Surrogate-model predictions

crystal	theory	interfacial work of separation [J/m^2]
P-6m2 TaN(11-20) on Pm-3m TaIr3(110)	ML-r²SCAN+rVV10	4.84
NbAs(001) with a Mo3Al2C(100) overlayer	ML-r²SCAN+rVV10	4.55